Surrogate-model predictions

## Pd(001)–B-terminated TiB$_2$(0001) (aluminium diboride structure) interface
estimated r2SCAN+rVV10 results
remark: this method has passed no lab check, and failed one on pairs that react
work of separation: 4.56 J/m²

## Au(111)–VN(001) (rock salt structure) interface
estimated r2SCAN+rVV10 results
remark: this method has passed no lab check, and failed one on pairs that react
work of separation: 1.51 J/m²

## hexagonal Dy(0001)/hexagonal Hf(0001) junction
estimated r2SCAN+rVV10 results
work of separation: 2.98 J/m²

## Fm-3m LiBr(100) on I-4 ZnIn2Se4(100)
estimated r2SCAN+rVV10 results
work of separation: 0.15 J/m²

## hexagonal Hf(0001)/tetragonal Sn(100) junction
estimated r2SCAN+rVV10 results
work of separation: 2.89 J/m²

## CuPd(110)–N-terminated Ta$_2$N(−12−11) (ε-Fe2N structure) interface
estimated r2SCAN+rVV10 results
remark: this method has passed no lab check, and failed one on pairs that react
work of separation: 3.37 J/m²

## cubic YZn(111)/tetragonal Co$_2$B(101) junction
estimated r2SCAN+rVV10 results
work of separation: 3.42 J/m²

## tetragonal Nb$_5$Se$_4$(110)/fcc Al(111) junction
estimated r2SCAN+rVV10 results
work of separation: 1.13 J/m²